ML-r2SCAN predicts that Au1 Cr4 Ga1 S8 (F-43m) has a transverse acoustic velocity of 2.9 km s⁻¹.
ML-r2SCAN predicts that Ag1 Ho1 Sn1 (P63mc) has a transverse acoustic velocity of 2.2 km s⁻¹.
ML-r2SCAN predicts that Mn2 Si1 Y1 (R3m) has a transverse acoustic velocity of 3.4 km s⁻¹.
ML-r2SCAN gives CaPdAu2Ga (Cmcm) a transverse acoustic velocity of 1.4 km s⁻¹.
ML-r2SCAN gives Al9 Ca2 Mg34 Sn6 Zr2 (I-4) a transverse acoustic velocity of 3.1 km s⁻¹.
ML-r2SCAN predicts that MnCoAs (Pnma) has a transverse acoustic velocity of 2.9 km s⁻¹.
ML-r2SCAN gives Be1 Co12 Mg3 (P4/mmm) a transverse acoustic velocity of 2.8 km s⁻¹.
ML-r2SCAN predicts that Al1 Pt1 Sc2 (Pmm2) has a transverse acoustic velocity of 2.6 km s⁻¹.
ML-r2SCAN predicts that Nd4Mo4V7C3 (P-1) has a transverse acoustic velocity of 2.7 km s⁻¹.
ML-r²SCAN+rVV10 predicts that C22H32Li2O16 (P-1) has a transverse acoustic velocity of 2.3 km s⁻¹.
ML-r2SCAN predicts that Co1 La1 N1 (I41/amd) has a transverse acoustic velocity of 2.7 km s⁻¹.
ML-r2SCAN gives Al4 Sr1 Zn8 (I4/mmm) a transverse acoustic velocity of 2.8 km s⁻¹.
ML-r2SCAN predicts that Pd8AlSb2 (Immm) has a transverse acoustic velocity of 2.1 km s⁻¹.
ML-r2SCAN predicts that Ca25 P30 Si6 Sn4 (C2/c) has a transverse acoustic velocity of 3.6 km s⁻¹.
ML-r2SCAN predicts that Y6BS4 (Cmcm) has a transverse acoustic velocity of 3.3 km s⁻¹.
ML-r2SCAN predicts that Ag1 Mg12 Sn3 (P4/mmm) has a transverse acoustic velocity of 2.6 km s⁻¹.
ML-r2SCAN predicts that Lu4Ga4SeS3O24 (Cc) has a transverse acoustic velocity of 3.0 km s⁻¹.
ML-r2SCAN predicts that Ag9 Fe1 Sr1 (P63/mmc) has a transverse acoustic velocity of 1.7 km s⁻¹.
ML-r2SCAN predicts that Ag1 Al4 Mn7 (P-3m1) has a transverse acoustic velocity of 3.1 km s⁻¹.
ML-r2SCAN gives O1 P2 Sn6 (C2/m) a transverse acoustic velocity of 2.0 km s⁻¹.
ML-r2SCAN predicts that spinel Al2CdSe4 has a transverse acoustic velocity of 2.3 km s⁻¹.
ML-r2SCAN predicts that Be3 C1 Ge4 Mn1 (P4/nmm) has a transverse acoustic velocity of 3.7 km s⁻¹.
ML-r2SCAN gives Er7 Na8 Sn8 Tb1 (P-62m) a transverse acoustic velocity of 2.2 km s⁻¹.
ML-r2SCAN gives Ca3 F3 P1 (Pm-3m) a transverse acoustic velocity of 4.1 km s⁻¹.
ML-r2SCAN gives La2Ni3AuGe4 (P-4m2) a transverse acoustic velocity of 2.5 km s⁻¹.
ML-r2SCAN gives Al31 C32 Ni1 V64 (P-6m2) a transverse acoustic velocity of 5.1 km s⁻¹.
ML-r²SCAN+U predicts that Ca1 Mn1 O6 Ru1 (P312) has a transverse acoustic velocity of 3.1 km s⁻¹.
ML-r2SCAN gives As1 Fe1 Mn2 (Imm2) a transverse acoustic velocity of 2.3 km s⁻¹.
ML-r2SCAN gives Au1 Ga1 Pt2 (P4/mmm) a transverse acoustic velocity of 1.6 km s⁻¹.
ML-r²SCAN+rVV10 predicts that Bi6 Pb1 Se10 (R-3m) has a transverse acoustic velocity of 1.7 km s⁻¹.
ML-r2SCAN gives Au1 Bi4 Pd2 (R-3m) a transverse acoustic velocity of 1.18 km s⁻¹.
ML-r2SCAN predicts that Ca1 Co1 Ge2 Rh1 (I-4m2) has a transverse acoustic velocity of 3.1 km s⁻¹.